Within ML-HSE06, SrMg₂O₄ (space group I4₁/a, #88) is found to have an electronic contribution to the dielectric constant of 3.02. Cmcm LaRh(010) on Ama2 Sr2GeSe4(010) was studied in ML-r2SCAN+rVV10 with HSE06 band edges (remark: this method failed a lab check), where its Schottky barrier to the conduction band equals 0.37 eV.